Estimated by a model fitted to DFT

alpha-alumina, pair made of an oxygen monovacancy and oxygen on the aluminum site by ML-estimated DFT-HSE06 => binding energy (positive if they attract) (between neutral defects) 3.14 eV
HZO (Pc), pair made of oxygen on the hafnium site and a silver dopant on a hafnium site, ordered alloy by ML-predicted DFT-HSE06 => binding energy (positive if they attract) (between neutral defects) 1.71 eV
tetragonal rutile tin dioxide, pair made of a sodium dopant on a tin site and a gallium dopant on a tin site by ML-predicted DFT-HSE06 => binding energy (positive if they attract) (Ga_Sn(0) + Na_Sn(+1) → Ga_Sn–Na_Sn(+1)) 1.27 eV
β-silicon carbide, pair made of interstitial hydrogen and interstitial iron by estimated DFT-HSE06 => binding energy (positive if they attract) (Fe_i(+1) + H_i(+1) → Fe_i–H_i(+2)) 0.22 eV
monoclinic hafnium oxide, pair made of interstitial fluorine and a tellurium dopant on an oxygen site by ML-predicted DFT-HSE06 => binding energy (positive if they attract) (between neutral defects) 1.84 eV
wurtzite gallium nitride (P63mc), pair made of interstitial vanadium and a scandium dopant on a gallium site by surrogate DFT-HSE06 => binding energy (positive if they attract) (Sc_Ga(0) + vanadium_i(+3) → Sc_Ga–vanadium_i(+3)) 0.28 eV
sphalerite-type cadmium telluride, pair made of interstitial nickel and an aluminum dopant on a cadmium site by ML-DFT-HSE06 => binding energy (positive if they attract) (Fermi level at the valence band's top) -0.83 eV
MgO (Fm-3m), Cd on Mg's site next to In on Mg's site by ML-DFT-HSE06 => binding energy (positive if they attract) (Cd_Mg(0) + In_Mg(0) → Cd_Mg–In_Mg(0)) 0.15 eV
β-silicon nitride, pair made of interstitial hydrogen and a zirconium dopant on a silicon site by ML-estimated DFT-HSE06 => binding energy (positive if they attract) (Fermi level at the valence band's top) 0.31 eV
C (Fd-3m), Pt on C's site next to Si on C's site by ML-DFT-HSE06 => binding energy (positive if they attract) (Pt_C(0) + Si_C(0) → Pt_C–Si_C(0)) -0.32 eV
IGZO (P2/m), pair made of a sulfur dopant on an oxygen site and a sodium dopant on a zinc site, ordered alloy by estimated DFT-HSE06 => binding energy (positive if they attract) (Na_Zn(-1) + S_O(+2) → Na_Zn–S_O(+1)) 1.12 eV
alpha-calcium fluoride, pair made of interstitial carbon and a sodium dopant on a calcium site by surrogate DFT-HSE06 => binding energy (positive if they attract) (Na_Ca(-1) + C_i(-1) → Na_Ca–C_i(-2)) -0.42 eV
zinc blende gallium phosphide, pair made of a silicon dopant on a gallium site and a carbon dopant on a phosphorus site by surrogate DFT-HSE06 => binding energy (positive if they attract) (C_P(-1) + Si_Ga(+1) → C_P–Si_Ga(0)) 0.61 eV
silicon-I, pair made of interstitial copper and substitutional silver by ML-predicted DFT-HSE06 => binding energy (positive if they attract) (Ag_Si(-1) + Cu_i(0) → Ag_Si–Cu_i(-1)) 1.27 eV
2H-molybdenum disulfide, pair made of an indium dopant on a molybdenum site and an iodine dopant on a sulfur site by ML-estimated DFT-HSE06 => binding energy (positive if they attract) (I_S(+1) + In_Mo(-1) → I_S–In_Mo(0)) 0.58 eV
hexagonal lanthanum oxide, pair made of interstitial carbon and a lanthanum monovacancy by surrogate DFT-HSE06 => binding energy (positive if they attract) (v_La(-3) + C_i(-2) → v_La–C_i(-5)) -0.41 eV
2H-tungsten disulfide (P63/mmc), pair made of interstitial chlorine and an indium dopant on a tungsten site by ML-predicted DFT-HSE06 => binding energy (positive if they attract) (In_W(-1) + Cl_i(+1) → In_W–Cl_i(0)) 0.91 eV
α-quartz silica (P3221), pair made of a selenium dopant on an oxygen site and a sulfur dopant on an oxygen site by surrogate DFT-HSE06 => binding energy (positive if they attract) (S_O(0) + Se_O(+1) → S_O–Se_O(+1)) 0.73 eV
zircon (ZrSiO4), pair made of an oxygen monovacancy and a niobium dopant on a silicon site by estimated DFT-HSE06 => binding energy (positive if they attract) (Nb_Si(+1) + v_O(0) → Nb_Si–v_O(+1)) 0.77 eV
BN (F-43m), Sn on B's site next to interstitial F by estimated DFT-HSE06 => binding energy (positive if they attract) (between neutral defects) 5.65 eV
wurtzite aluminum nitride (P63mc), pair made of an aluminum monovacancy and a nickel dopant on an aluminum site by ML-DFT-HSE06 => binding energy (positive if they attract) (Ni_Al(-1) + v_Al(0) → Ni_Al–v_Al(-1)) 0.35 eV
bixbyite indium oxide (Ia-3), pair made of a chlorine dopant on an oxygen site and a carbon dopant on an oxygen site by ML-estimated DFT-HSE06 => binding energy (positive if they attract) (C_O(+4) + Cl_O(+1) → C_O–Cl_O(+5)) -1.08 eV
disilicon dinitride oxide (Cmc21), pair made of nitrogen on the oxygen site and a magnesium dopant on a silicon site by ML-DFT-HSE06 => binding energy (positive if they attract) (between neutral defects) 1.58 eV
monoclinic zirconia (P21/c), pair made of a lanthanum dopant on a zirconium site and a copper dopant on a zirconium site by ML-predicted DFT-HSE06 => binding energy (positive if they attract) (Cu_Zr(0) + La_Zr(0) → Cu_Zr–La_Zr(0)) 1.44 eV